Formula; Method; Remark; Result
junction between SiGe (34.375% Ge) and Ge, coherently strained to (110)-oriented Si; ML-HSE06 + spin-orbit coupling; this method failed a lab check; barrier height for holes going from Si0.65625Ge0.34375 to Ge -0.72 eV
junction between InGaN (18.75% In) and In0.1875Al0.625Ga0.1875N, coherently strained to (0001)-oriented GaN; ML-HSE06 + spin-orbit coupling; this method failed a lab check; barrier height for holes going from In0.1875Ga0.8125N to In0.1875Al0.625Ga0.1875N 0.43 eV
junction between AlGaSb (50% Al) and InAlSb (75% In), coherently strained to (001)-oriented AlSb; ML-HSE06 + spin-orbit coupling; this method failed a lab check; barrier height for holes going from Al0.5Ga0.5Sb to In0.75Al0.25Sb -0.30 eV
junction between InGaAs (62.5% In) and InGaSb (6.25% In), coherently strained to (110)-oriented GaP0.25Sb0.75; ML-HSE06 + spin-orbit coupling; this method failed a lab check; barrier height for holes going from In0.625Ga0.375As to In0.0625Ga0.9375Sb -0.83 eV
junction between In0.5625Al0.4375As0.625P0.375 and InAlAs (62.5% In), coherently strained to (110)-oriented GaSb; ML-HSE06 + spin-orbit coupling; this method failed a lab check; barrier height for holes going from In0.5625Al0.4375As0.625P0.375 to In0.625Al0.375As -0.09 eV
junction between ZnCdSe (50% Zn) and In0.6875Ga0.3125As0.375P0.625, coherently strained to (001)-oriented InP; ML-HSE06 + spin-orbit coupling; this method failed a lab check; barrier height for holes going from Zn0.5Cd0.5Se to In0.6875Ga0.3125As0.375P0.625 -0.61 eV
junction between In0.5625Al0.4375As0.25P0.75 and InGaP (81.25% In), coherently strained to (001)-oriented InP; ML-HSE06 + spin-orbit coupling; this method failed a lab check; barrier height for holes going from In0.5625Al0.4375As0.25P0.75 to In0.8125Ga0.1875P -0.06 eV
junction between HgCdTe (68.75% Hg) and In0.8125Al0.0625Ga0.125Sb, coherently strained to (110)-oriented InSb; ML-HSE06 + spin-orbit coupling; this method failed a lab check; barrier height for holes going from Hg0.6875Cd0.3125Te to In0.8125Al0.0625Ga0.125Sb -0.26 eV
AlSb/In0.6875Al0.0625Ga0.25As on InP(001); ML-HSE06 + spin-orbit coupling; this method failed a lab check; barrier height for holes going from AlSb to In0.6875Al0.0625Ga0.25As 0.45 eV
junction between AlGaP (50% Al) and In0.625Al0.375As0.125P0.875, coherently strained to (110)-oriented Al0.375Ga0.625P; ML-HSE06 + spin-orbit coupling; this method failed a lab check; barrier height for holes going from Al0.5Ga0.5P to In0.625Al0.375As0.125P0.875 -0.52 eV
Al0.1875Ga0.8125As0.6875P0.3125/In0.125Al0.1875Ga0.6875As on GaAs(001); ML-HSE06 + spin-orbit coupling; this method failed a lab check; barrier height for holes going from Al0.1875Ga0.8125As0.6875P0.3125 to In0.125Al0.1875Ga0.6875As -0.15 eV
junction between GaP and ZnSSe (31.25% Se), coherently strained to (110)-oriented AlAs0.4375P0.5625; ML-HSE06 + spin-orbit coupling; this method failed a lab check; barrier height for holes going from GaP to ZnS0.6875Se0.3125 0.85 eV
AlAs0.4375P0.5625/Al0.875Ga0.125As on GaAs(001); ML-HSE06 + spin-orbit coupling; this method failed a lab check; barrier height for holes going from AlAs0.4375P0.5625 to Al0.875Ga0.125As -0.27 eV
junction between GaAsP (6.25% P) and Al0.5625Ga0.4375As0.875P0.125, coherently strained to (001)-oriented GaAs; ML-HSE06 + spin-orbit coupling; this method failed a lab check; barrier height for holes going from GaAs0.9375P0.0625 to Al0.5625Ga0.4375As0.875P0.125 0.36 eV
junction between InGaAs (18.75% In) and InAlAs (68.75% In), coherently strained to (001)-oriented GaP; ML-HSE06 + spin-orbit coupling; this method failed a lab check; barrier height for holes going from In0.1875Ga0.8125As to In0.6875Al0.3125As 0.01 eV
junction between In0.3125Ga0.6875As0.4375Sb0.5625 and AlSb, coherently strained to (001)-oriented InAs; ML-HSE06 + spin-orbit coupling; this method failed a lab check; barrier height for holes going from In0.3125Ga0.6875As0.4375Sb0.5625 to AlSb 0.24 eV
junction between ZnCdSe (43.75% Zn) and In0.5Al0.5As0.625P0.375, coherently strained to (001)-oriented InP; ML-HSE06 + spin-orbit coupling; this method failed a lab check; barrier height for holes going from Zn0.4375Cd0.5625Se to In0.5Al0.5As0.625P0.375 -0.49 eV
junction between InGaAs (56.25% In) and In0.1875Al0.8125As0.9375Sb0.0625, coherently strained to (110)-oriented AlAs0.8125Sb0.1875; ML-HSE06 + spin-orbit coupling; this method failed a lab check; barrier height for holes going from In0.5625Ga0.4375As to In0.1875Al0.8125As0.9375Sb0.0625 0.45 eV
junction between HgCdS (50% Hg) and InAs, coherently strained to (001)-oriented Hg0.5Cd0.5S; ML-HSE06 + spin-orbit coupling; this method failed a lab check; barrier height for holes going from Hg0.5Cd0.5S to InAs -1.00 eV
junction between In0.25Al0.25Ga0.5As and Zn0.125Cd0.5Mg0.375S, coherently strained to (001)-oriented CdS; ML-HSE06 + spin-orbit coupling; this method failed a lab check; barrier height for holes going from In0.25Al0.25Ga0.5As to Zn0.125Cd0.5Mg0.375S 1.62 eV
In0.3125Ga0.6875As0.125Sb0.875/In0.8125Al0.1875As on GaSb(001); ML-HSE06 + spin-orbit coupling; this method failed a lab check; barrier height for holes going from In0.3125Ga0.6875As0.125Sb0.875 to In0.8125Al0.1875As 0.64 eV
junction between ZnCdSe (37.5% Zn) and AlAsSb (12.5% Sb), coherently strained to (001)-oriented InP; ML-HSE06 + spin-orbit coupling; this method failed a lab check; barrier height for holes going from Zn0.375Cd0.625Se to AlAs0.875Sb0.125 -0.69 eV
In0.3125Al0.6875P/Ge on Si0.5Ge0.5(001); ML-HSE06 + spin-orbit coupling; this method failed a lab check; barrier height for holes going from In0.3125Al0.6875P to Ge -1.46 eV
junction between Zn0.5Mg0.5S0.625Se0.375 and GaAs, coherently strained to (110)-oriented GaAs; ML-HSE06 + spin-orbit coupling; this method failed a lab check; barrier height for holes going from Zn0.5Mg0.5S0.625Se0.375 to GaAs -1.77 eV